Estimates for ideal, clean interfaces

cubic scandium antimonide (100)/cubic calcium telluride (100) stack; surrogate r2SCAN+rVV10 (remark: this method failed a lab check: work of separation); work of separation 0.36 J/m²
monoclinic indium tantalate (110)/orthorhombic rhodium(III) oxide (001) stack; surrogate r2SCAN+rVV10; work of separation 1.57 J/m²
B2 TiRe(100)/C15 PrMg2(111) stack; surrogate r2SCAN+rVV10; work of separation 3.48 J/m²
Pm-3m SmRh(111) on F-43m InP(111)B; surrogate r2SCAN+rVV10 (remark: this method failed a lab check: work of separation); work of separation 2.78 J/m²